Approximate values: calculated results with some random noise added.

Density functional theory with approximate r2SCAN+rVV10 with HSE06 band edges puts the conduction offset (film less substrate) for lithium selenide (110)/calcium orthostannate (010) at 1.51 eV.
In the case of Cd-vacancy-assisted migration of Cd-site Zn in CdTe (cadmium telluride) (F-43m, zinc-blende, q = -2), the migration barrier (in all three dimensions) from approximate HSE06 hybrid DFT is 1.5 eV.
Approximate HSE06 with spin–orbit coupling segregation energy from the bulk for Si0.5Ge0.5 contacted by amorphous Ti0.50(Si,Ge)0.50 (wide sample 3) with Ga in place of Ge at site 8 of plane 5 (neighboring atoms: 1 Ge, 3 Si): -0.45 eV.
The short answer is that the approximate HSE06 hybrid DFT energy relative to the main interface site (as an interstitial, in the interior of GaN) for H_i at the In0.25Ga0.75N/GaN(0001) heterointerface (2.85×10¹⁴ per cm²) is 0.61 eV.
Here the conduction offset (film less substrate) for Fd-3m CoAl2O4(100) on Fd-3m Co3O4(100) is given by approximate r2SCAN+rVV10 with HSE06 band edges as 1.74 eV.
Turning to W on In's site in bixbyite In2O3 (Ia-3) (remark: at or just beyond a band edge in HSE06), the approximate HSE06 hybrid DFT transition level above valence band (+3/+2) amounts to about 2.17 eV.
This section concerns the Si/Si0.75Ge0.25(001) heterojunction with Cu incorporated interstitially at the interface (1.66×10¹⁴ per cm²) (remark: the alloy is an ordered stand-in), whose segregation energy (from the interior of Si) in approximate HSE06 hybrid DFT is about -0.1 eV.
Checked the approximate r2SCAN meta-GGA binding energy (positive if they attract) (Sc_Al(0) + Ti_Al(0) → Sc_Al–Ti_Al(0)) for the Ti_{Al}–Sc_{Al} pair in wurtzite aluminum nitride (P63mc) and got about 0.5 eV.
We consider an interfacial Mg_Ge or Mg_Si defect in the Si0.5Ge0.5/Si(110) heterostructure (1.19×10¹⁴ per cm²) (remark: another sort of site lies lower; the alloy is an ordered stand-in), for which the approximate r2SCAN meta-GGA segregation energy (from the interior of Si0.5Ge0.5) is 0.11 eV.
For the unrelaxed work of separation for the largely disordered SrTi–amorphous alumina interface, with 7 interfacial O atoms per nm² (remark: a learned potential made the glass), the approximate r2SCAN meta-GGA value is 3.63 J/m².
When Au diffusing interstitially in GeO2 (germanium dioxide) (P3121, α-quartz, q = +1) is treated with approximate r2SCAN meta-GGA, the migration barrier (along [0 0 1]) is about 1.1 eV.
The approximate HSE06 hybrid DFT prediction for the binding energy (positive if they attract) (F_O(-1) + Zr_Si(0) → F_O–Zr_Si(-1)) of the Zr_{Si}–F_{O} pair in α-quartz silica (P3221) is about 0.86 eV.
